Predictions of a model fitted to DFT for real and hypothetical materials (not first-principles results):

Calculations on Rb3NaIn4Te8 (I4/mcm) with ML-DFT-r2SCAN yield an E_form of -0.86 eV per atom.
With ML-DFT-r2SCAN, we obtain for Sc2MgIn (Cmcm) an E_form of -0.34 eV per atom.
Calculations on P3PoB7 (P-3) with ML-r2SCAN+rVV10 yield a conduction-band effective mass of 0.46 m_0.
With ML-DFT-HSE06, we obtain for P vacancy in ZnSnP2 (I-42d) (remark: further charges may be stable) a transition level ε(0/−) measured from the VBM of 0.97 eV.
With ML-r2SCAN+rVV10, we obtain for NbV3Se2S6 (Pmm2) a plasma energy ħω_p of 0.65 eV.
Calculations on the (110) surface of calcium gallate (Cmcm) with ML-DFT-r2SCAN yield a surface energy per unit area of 1.05 J m⁻².
Calculations on the amorphous HfSiO4/VLa interface, with 4.5 O/nm² at the interface with ML-DFT-r2SCAN (remark: a learned potential made the glass) yield an unrelaxed work of separation of 2.37 J m⁻².
With ML-DFT-r2SCAN, we obtain for Fr2HgF6 (Fm-3m) a conduction-band effective mass of 12.6 m_0.
With ML-r2SCAN+rVV10, we obtain for AsTeSe3 (P21/m) an estimated electronic band gap of 0.00 eV.
Calculations on BaMoO4 (001)/rhombohedral MoS2 (0001) with ML-r2SCAN+rVV10 (remark: this method failed a lab check) yield a work of separation (WoS) of 0.34 J m⁻².
Calculations on HfLi2N (Fdd2) with ML-DFT-r2SCAN yield a ρ(300 K) of 25.4 micro-ohm cm.
With ML-RPBE, we obtain for the (100) surface of Ba2Cu2Ga (I-4m2) a DFT (RPBE) adsorption energy for H* of -0.38 eV.